These calculated values have been blurred a little, so none is exact

- α-quartz silicon(IV) oxide, substitutional N on the O site next to substitutional P on the Si site (N_O–P_Si): approximate HSE E_c − ε(0/1+) 6.42 eV
- 4H-carborundum, substitutional Be on the Si site next to substitutional vanadium on the Si site: approximate HSE (remark: at or just beyond a band edge in HSE06) E_c − ε(3-/2-) 0.26 eV
- diamond cubic Si (Fd-3m), Al on Si's site next to a vacancy of Si: approximate HSE (remark: at or just beyond a band edge in HSE06) E_c − ε(3-/2-) 0.27 eV
- monoclinic hafnium dioxide (#14), substitutional Al on the Hf site next to substitutional Nb on the Hf site (Al_Hf–Nb_Hf): approximate HSE E_c − ε(2-/1-) 1.21 eV